Mg6Cu6Be (space group R-3m)
functional: ML-DFT (r2SCAN)
remark: probably metallic, and in good metals electrons carry most of the heat
minimum lattice contribution to the thermal conductivity: 1.04 W/m-K

triclinic C₁₄H₃₂Cl₂O₈P₂ (space group P-1)
functional: ML-r2SCAN+rVV10
minimum lattice contribution to the thermal conductivity: 0.99 W/m-K

tetragonal PtSrGe₂Si (space group I4mm)
functional: ML-DFT (r2SCAN)
remark: probably metallic, and in good metals electrons carry most of the heat
minimum lattice contribution to the thermal conductivity: 0.717 W/m-K

orthorhombic PdCo₇Ti₁₆ (space group Amm2)
functional: ML-DFT (r2SCAN)
remark: probably metallic, and in good metals electrons carry most of the heat
minimum lattice contribution to the thermal conductivity: 1.08 W/m-K

tetragonal ZnCuHfGe (space group P4/nmm)
functional: ML-DFT (r2SCAN)
remark: probably metallic, and in good metals electrons carry most of the heat
minimum lattice contribution to the thermal conductivity: 0.87 W/m-K

cubic Nb₁₃Zr (space group Fm-3c)
functional: ML-DFT (r2SCAN)
remark: probably metallic, and in good metals electrons carry most of the heat
minimum lattice contribution to the thermal conductivity: 0.624 W/m-K

Mn2C (space group Pnnm)
functional: ML-DFT (r2SCAN)
remark: probably metallic, and in good metals electrons carry most of the heat
minimum lattice contribution to the thermal conductivity: 1.59 W/m-K

rhombohedral RhPd₃O₆ (space group R3)
functional: ML-DFT (r2SCAN)
remark: probably metallic, and in good metals electrons carry most of the heat
minimum lattice contribution to the thermal conductivity: 1.34 W/m-K

tetragonal InGa₉Mg₂ (space group P4/mmm)
functional: ML-DFT (r2SCAN)
remark: probably metallic, and in good metals electrons carry most of the heat
minimum lattice contribution to the thermal conductivity: 0.461 W/m-K

hexagonal CrTa (space group P6₃/mmc)
functional: ML-DFT (r2SCAN)
remark: probably metallic, and in good metals electrons carry most of the heat
minimum lattice contribution to the thermal conductivity: 0.95 W/m-K

monoclinic HfZrCa₂Ge₂O₁₀ (space group P2₁)
functional: ML-DFT (r2SCAN)
minimum lattice contribution to the thermal conductivity: 1.27 W/m-K

Zn2PdO4 (space group Fd-3m)
functional: ML-DFT (r2SCAN)
minimum lattice contribution to the thermal conductivity: 1.34 W/m-K

orthorhombic MgGa₂SiAu₂ (space group Pnn2)
functional: ML-DFT (r2SCAN)
remark: probably metallic, and in good metals electrons carry most of the heat
minimum lattice contribution to the thermal conductivity: 0.593 W/m-K

tetragonal Pt₃ZrY₂Si₄ (space group P-4m2)
functional: ML-DFT (r2SCAN)
remark: probably metallic, and in good metals electrons carry most of the heat
minimum lattice contribution to the thermal conductivity: 0.795 W/m-K

orthorhombic W₆Ag₅Co₇Ga₃Ca₂ (space group Ibam)
functional: ML-DFT (r2SCAN)
remark: probably metallic, and in good metals electrons carry most of the heat
minimum lattice contribution to the thermal conductivity: 0.777 W/m-K

YFe2RhB2 (space group Cmmm)
functional: ML-DFT (r2SCAN)
remark: probably metallic, and in good metals electrons carry most of the heat
minimum lattice contribution to the thermal conductivity: 1.51 W/m-K

TaN2H (space group P212121)
functional: ML-DFT (r2SCAN)
minimum lattice contribution to the thermal conductivity: 1.25 W/m-K

La3AlHf5Se3S10 (space group C2/m)
functional: ML-DFT (r2SCAN)
remark: probably metallic, and in good metals electrons carry most of the heat
minimum lattice contribution to the thermal conductivity: 0.612 W/m-K

hexagonal trimanganese carbide (space group P6₃/mmc)
functional: ML-DFT (r2SCAN)
remark: probably metallic, and in good metals electrons carry most of the heat
minimum lattice contribution to the thermal conductivity: 1.48 W/m-K

rhombohedral VCuF₆ (space group R-3)
functional: ML-r2SCAN+U
minimum lattice contribution to the thermal conductivity: 1.00 W/m-K

thortveitite-type cadmium pyrovanadate
functional: ML-DFT (r2SCAN)
minimum lattice contribution to the thermal conductivity: 1.02 W/m-K

orthorhombic PtMgRuTi (space group Pmmm)
functional: ML-DFT (r2SCAN)
remark: probably metallic, and in good metals electrons carry most of the heat
minimum lattice contribution to the thermal conductivity: 1.05 W/m-K

Sr2MgAu4Ag3 (space group P-4m2)
functional: ML-DFT (r2SCAN)
remark: probably metallic, and in good metals electrons carry most of the heat
minimum lattice contribution to the thermal conductivity: 0.372 W/m-K

orthorhombic GeIr₂O₇ (space group Pnma)
functional: ML-DFT (r2SCAN)
remark: probably metallic, and in good metals electrons carry most of the heat
minimum lattice contribution to the thermal conductivity: 1.50 W/m-K

monoclinic SmSeO₅H (space group P2₁/c)
functional: ML-DFT (r2SCAN)
minimum lattice contribution to the thermal conductivity: 1.04 W/m-K

triclinic Al₁₃H₁₈O₂ (space group P-1)
functional: ML-r2SCAN+rVV10
minimum lattice contribution to the thermal conductivity: 1.23 W/m-K

orthorhombic BiLaTeSe (space group Cmcm)
functional: ML-r2SCAN+rVV10
remark: probably metallic, and in good metals electrons carry most of the heat
minimum lattice contribution to the thermal conductivity: 0.370 W/m-K

Cu3Pt7 (space group C2/m)
functional: ML-DFT (r2SCAN)
remark: probably metallic, and in good metals electrons carry most of the heat
minimum lattice contribution to the thermal conductivity: 0.806 W/m-K

rhombohedral ZnIr₃Ba₂ (space group R-3m)
functional: ML-DFT (r2SCAN)
remark: probably metallic, and in good metals electrons carry most of the heat
minimum lattice contribution to the thermal conductivity: 0.481 W/m-K

trigonal VCaSbO₆ (space group P-31c)
functional: ML-DFT (r2SCAN)
minimum lattice contribution to the thermal conductivity: 1.32 W/m-K

monoclinic Cu₃Sr₂Si₂ (space group C2/m)
functional: ML-DFT (r2SCAN)
remark: probably metallic, and in good metals electrons carry most of the heat
minimum lattice contribution to the thermal conductivity: 0.716 W/m-K

tetragonal BiZnIn₅ (space group P4/mmm)
functional: ML-DFT (r2SCAN)
remark: probably metallic, and in good metals electrons carry most of the heat
minimum lattice contribution to the thermal conductivity: 0.285 W/m-K